V2Cu4Bi2IrO8 (space group No. 164) was studied in ML-r2SCAN+rVV10 (remark: without LO-TO splitting), where its highest phonon wavenumber at q = 0 (without LO–TO splitting) equals 775 cm-1. Within ML-r2SCAN+rVV10, glassy Al32.9La6.4Si3.4O40.1N17.2 (remark: a learned potential made the glass) is found to have an energy of formation of -2.7 eV/atom.